## V₂O(AsO₄) (No. 141)
ML-r2SCAN+U results
d ln M/d ln V: 0.1

## MnHf4(PO4)6 (R-3)
ML-r2SCAN+U results
d ln M/d ln V: 0.0